Estimated by a model fitted to DFT

hexagonal Ru(0001)/half-Heusler YPtSb(110) / surrogate r2SCAN+rVV10 (remark: this method failed a lab check: work of separation) / work of separation 3.03 J/m²
Pm-3m YZn(100) on Fm-3m RbCl(100) / surrogate r2SCAN+rVV10 (remark: this method failed a lab check: work of separation) / work of separation 0.28 J/m²
cuprite Cu₂O(110)/tetragonal PtS(101) / surrogate r2SCAN+rVV10 / work of separation 1.41 J/m²
Pm-3m HfRu(100) on Fm-3m PbSe(111) / surrogate r2SCAN+rVV10 (remark: this method failed a lab check: work of separation) / work of separation 2.6 J/m²
P63/mmc Mo2GaC(0001) on Cmcm YGe3(001) / surrogate r2SCAN+rVV10 / work of separation 3.73 J/m²
tetragonal TaO₂(110)/monoclinic Pt₃Si(110) / surrogate r2SCAN+rVV10 / work of separation 1.89 J/m²
cubic Si(110)/cubic SrTiO₃(100) / surrogate r2SCAN+rVV10 / work of separation 1.52 J/m²
F-43m AlSb(110) on I-42d AgInS2(101) / surrogate r2SCAN+rVV10 / work of separation 0.85 J/m²
cubic ScAl₃(110)/cubic Ag₃PO₄(110) / surrogate r2SCAN+rVV10 (remark: this method failed a lab check: work of separation) / work of separation 3.32 J/m²
tetragonal Pt₃Ge(112)/cubic LaN(100) / surrogate r2SCAN+rVV10 (remark: this method failed a lab check: work of separation) / work of separation 2.37 J/m²
Os(0001) on LaAlO3(10−14) (rhombohedral perovskite structure) / surrogate r2SCAN+rVV10 (remark: this method failed a lab check: a work of adhesion's change between two substrates) / work of separation 1.54 J/m²
Co(0001) on ScN(001) (rock salt structure) / surrogate r2SCAN+rVV10 (remark: this method failed its lab check) / work of separation 1.94 J/m²
P2/c InTaO4(110) on R-3c LaAlO3(11-20) / surrogate r2SCAN+rVV10 / work of separation 1.7 J/m²
trigonal Ag₂F(011̄1)/cubic CsAu(110) / surrogate r2SCAN+rVV10 (remark: this method failed a lab check: work of separation) / work of separation 0.86 J/m²
hexagonal Pt₂Si₃(101̄0)/bcc Nb(100) / surrogate r2SCAN+rVV10 / work of separation 4.07 J/m²
P4/nmm TaMoN(001) on F-43m InSb(100) / surrogate r2SCAN+rVV10 (remark: this method failed a lab check: work of separation) / work of separation 0.94 J/m²
rhombohedral Ni₃C(011̄2)/cubic AlAs(110) / surrogate r2SCAN+rVV10 (remark: this method failed a lab check: work of separation) / work of separation 2.69 J/m²
A15 Cr₃Si(110)/tetragonal HfO₂(100) / surrogate r2SCAN+rVV10 (remark: this method failed a lab check: work of separation) / work of separation 3.01 J/m²
tetragonal SnF₄(001)/hexagonal CuScO₂(112̄2) / surrogate r2SCAN+rVV10 / work of separation 1.25 J/m²
cubic TiW(111) [bcc (111)]/rhombohedral Ca₂PI(0001) / surrogate r2SCAN+rVV10 (remark: this method failed a lab check: work of separation) / work of separation 0.61 J/m²
P63/mmc C(0001) on F-43m GaN(111)A / surrogate r2SCAN+rVV10 (remark: this method failed a lab check: work of separation) / work of separation 0.74 J/m²
orthorhombic Ir₃Si₄(100)/monoclinic ZrSe₃(001) / surrogate r2SCAN+rVV10 (remark: this method failed a lab check: work of separation) / work of separation 1.08 J/m²
cubic Pd₃Sn(111)/cubic NdB₆(111) / surrogate r2SCAN+rVV10 / work of separation 2.5 J/m²
cubic CdTe(110)/γ-AgI(110) / surrogate r2SCAN+rVV10 / work of separation 0.57 J/m²
chalcopyrite CuBS₂(101)/cubic MnS(100) / surrogate r2SCAN+rVV10 / work of separation 0.71 J/m²
tetragonal CrO₂(101)/CsCl-type YbIn(111) / surrogate r2SCAN+rVV10 / work of separation 2.65 J/m²
tetragonal Mo₅Ge₃(101)/monoclinic Pt₆Si₅(001) / surrogate r2SCAN+rVV10 / work of separation 3.32 J/m²
cubic ScAl₃(111)/fcc Al(110) / surrogate r2SCAN+rVV10 / work of separation 1.84 J/m²
Pm-3m TbMg(100) on P21/c SrNb2O6(010) / surrogate r2SCAN+rVV10 (remark: this method failed a lab check: work of separation) / work of separation 2.53 J/m²
tetragonal Zr₃Te(101)/hexagonal PdTe(101̄0) / surrogate r2SCAN+rVV10 / work of separation 2.45 J/m²
hexagonal NbSi₂(0001)/A15 Nb₃Au(111) / surrogate r2SCAN+rVV10 / work of separation 3.73 J/m²
hexagonal HfB₂(101̄1)/fcc Co(111) / surrogate r2SCAN+rVV10 / work of separation 4.26 J/m²